These notes report only estimates from a machine-learned model of what the named methods would give, not calculations or measurements. Some random noise has been added.

For a system consisting of the complex formed when one silver atom in an interstitial position joins the As4V cluster in Ge, the estimated hybrid DFT (HSE06) sequential binding energy (energy with which the preformed neutral cluster holds one further neutral interstitial) is 2.8 eV.
The binding energy of the complex (positive if bound) for neutral defects that estimated hybrid DFT (HSE06) assigns to C replacing O next to an interstitial H atom in cassiterite (SnO2) is 1.99 eV.
When the complex formed when the Na_i defect joins the dopant-decorated vacancy Ga4V in α-germanium is treated with estimated hybrid DFT (HSE06), the sequential binding energy (energy with which the preformed neutral cluster holds one further neutral interstitial) is about 1.6 eV.
Estimated DFT (r2SCAN) | Ti-terminated Ti2AlC(0001) covered first with 9.3 atoms of sulfur per square nanometre and then with Ag(111) (remark: not checked against measurements) | relaxed separation energy per unit area | 0.8 J m⁻²
For the segregation energy (energy change on moving the dopant from inside the semiconductor to its most stable interface site) for the amorphous Y2Zr2O7/Si3Ge(001) heterointerface hosting one scandium atom in an interstitial position (remark: an idealized interface; a learned potential made the glass), the estimated DFT (r2SCAN) value is -3.24 eV.
When a scandium dopant on a silicon site paired with an iron dopant on a silicon site in zinc-blende Si0.5Ge0.5 (modeled as an ordered alloy) is treated with estimated hybrid DFT (HSE06), the E_b (neutral pair from neutral constituents, positive if bound) is 0.9 eV.
In estimated DFT (r2SCAN), the minimum segregation energy (interface minus semiconductor interior, at the most favourable site) associated with the Mo3P/Si(111) interface with one lithium atom in an interstitial position (remark: an idealized interface) is -0.4 eV.
Checked the estimated hybrid DFT (HSE06) pair binding energy (neutral pair from neutral constituents, isolated defects minus complex) for P on O's site next to Ru on Cu's site in Cu2O (Pn-3m) and got 1.60 eV.
Q: What is the estimated DFT (r2SCAN) interfacial segregation energy for an interstitial vanadium atom at the Ge(110) face beneath a layer of IrGe (MnP type) (remark: an idealized interface)? A: about -3.3 eV.
The estimated hybrid DFT (HSE06) functional places the binding energy E_b (neutral defects, positive = bound) for a Te–Sc defect pair (Te_{S}–Sc_{i}) in zinc-blende ZnS at 1.01 eV.
